Approximate values from a learned model for possibly hypothetical materials (not simulated directly).

Calculations on bcc Na(110) deposited on cubic BaF<sub>2</sub>(110), fit 2 with ML-r²SCAN+rVV10 with HSE06 band edges (remark: this method failed a lab check) yield a Schottky barrier to the conduction band of 1.57 eV. Calculations on In0.6875Al0.3125As0.6875P0.3125/In0.375Al0.625As on InP(001) with ML-HSE06 + SOC (remark: this method failed a lab check) yield a VBM of In<sub>0.6875</sub>Al<sub>0.3125</sub>As<sub>0.6875</sub>P<sub>0.3125</sub> relative to In<sub>0.375</sub>Al<sub>0.625</sub>As of 0.02 eV. With ML-HSE, we obtain for a N self-interstitial (N<sub>i</sub>) in orthorhombic Ba<sub>3</sub>AlN<sub>3</sub> in Cmce, No. 64 (remark: further charges may be stable) an acceptor ionization energy (0/1−) of 1.30 eV. Calculations on trigonal La<sub>2</sub>O<sub>2</sub>Se(0001) deposited on tetragonal BaS<sub>3</sub>(101) with ML-r²SCAN+rVV10 with HSE06 band edges yield a VBM of La<sub>2</sub>O<sub>2</sub>Se relative to BaS<sub>3</sub> of 0.30 eV. With ML-r²SCAN, we obtain for a-Mo<sub>57</sub>B<sub>35</sub>Ge<sub>8</sub> (remark: a learned potential made the glass) an energy of formation of -0.05 eV/atom. Calculations on tetragonal AgSb<sub>2</sub>F<sub>11</sub> in I4/mcm, No. 140 with ML-r²SCAN yield a heat of formation of -2.25 eV/atom. Calculations on amorphous Ge16Sb27Si7Te41Se9 with ML-HSE (remark: a learned potential made the glass) yield an estimated band gap (tail states excluded) of 1.37 eV. Calculations on hexagonal WMo<sub>3</sub>Se<sub>8</sub> in P-6m2, No. 187 with ML-HSE yield an estimated band gap E<sub>g</sub> of 1.33 eV. With ML-DD-RSH-CAM, we obtain for monoclinic Hf<sub>2</sub>Ti<sub>3</sub>Sn<sub>3</sub>O<sub>16</sub> in P2/c, No. 13 an estimated band gap E<sub>g</sub> of 5.63 eV. With ML-r²SCAN, we obtain for orthorhombic Tb<sub>2</sub>TiO<sub>5</sub> in Pnma, No. 62 a static ε<sub>r</sub> of 15.1. With ML-r²SCAN, we obtain for orthorhombic Si<sub>3</sub>Ni<sub>2</sub>Ge<sub>4</sub>Pt<sub>6</sub>Au in Pmc2<sub>1</sub>, No. 26 a bulk elastic modulus of 174 GPa. Calculations on a-Si<sub>86</sub>S<sub>10</sub>Se<sub>4</sub> with ML-r²SCAN+D3 (remark: a learned potential made the glass) yield an estimated band gap (tail states excluded) of 1.67 eV.